Machine-learning estimates, not calculations

| Formula | Functional | Remark | Separation work [J m⁻²] |
|---|---|---|---|
| Cu3Ge (001)/Ge (110) interface | estimated r2SCAN+rVV10 | this method failed a lab check: work of separation | 1.9 |
| NiMnSb (111)/CuAl2 (110) interface | estimated r2SCAN+rVV10 | - | 2.7 |